Estimates from a network trained on simulations for known or invented materials (not simulated directly)

Calculations on Nb3 Pd1 S6 in R-3 with ML-DFT-r2SCAN (remark: without LO-TO splitting) yield a maximum zone-center phonon frequency (no LO-TO splitting) of 395 cm^-1.
With ML-HSEsol, we obtain for Ag1 Cs3 O4 Se2 Si2 in Cmc2_1 (remark: without LO-TO splitting) a maximum zone-center phonon frequency (no LO-TO splitting) of 1105 cm^-1.
Calculations on YInS2 in P63/mmc with ML-DFT-r2SCAN (remark: without LO-TO splitting) yield a maximum zone-center phonon frequency (no LO-TO splitting) of 305 cm^-1.
Calculations on H8 Li3 N4 Na1 in P-1 with ML-DFT-r2SCAN (remark: without LO-TO splitting) yield a maximum zone-center phonon frequency (no LO-TO splitting) of 3568 cm^-1.
With ML-DFT-r2SCAN, we obtain for Ge3 O8 V2 in C2/m (remark: without LO-TO splitting) a maximum zone-center phonon frequency (no LO-TO splitting) of 750 cm^-1.
With ML-DFT-r2SCAN, we obtain for Ir1 Ta1 W6 in P4/nmm (remark: without LO-TO splitting) a maximum zone-center phonon frequency (no LO-TO splitting) of 239 cm^-1.
Calculations on MgI2·8H2O in Cmce with ML-DFT-r2SCAN (remark: without LO-TO splitting) yield a maximum zone-center phonon frequency (no LO-TO splitting) of 3775 cm^-1.
Calculations on Cs2 Fe1 Ge2 P4 S21 V3 in C2 with ML-DFT-r2SCAN (remark: without LO-TO splitting) yield a maximum zone-center phonon frequency (no LO-TO splitting) of 588 cm^-1.